Crystal & Symmetry & Case & Method & E$_{vac}$ − E$_{VBM}$ [eV] \\
\hline
CaZnSeS(11$\bar{2}$1) & #156 & - & ML-r2SCAN+rVV10 & 5.1 \\
B$_2$P$_2$H$_{10}$(010) & #1 & - & ML-r2SCAN+rVV10 & 7.0 \\
Sr$_2$CaMg$_3$Cl$_2$F$_{18}$(100) & #97 & - & ML-r²SCAN & 8.2 \\
CrOF(010) & #31 & - & ML-r²SCAN & 6.2 \\
Na$_4$Si$_5$C$_6$S$_{21}$(110) & #6 & - & ML-r2SCAN+rVV10 & 5.6 \\
Ga2SeTe & C2/c & (001) surface & ML-r²SCAN & 5.3 \\
AlSiSe3 & P-31m & (0001) surface & ML-r²SCAN & 6.2 \\
chalcopyrite GaAlP$_2$(110) & - & - & ML-r²SCAN & 5.8 \\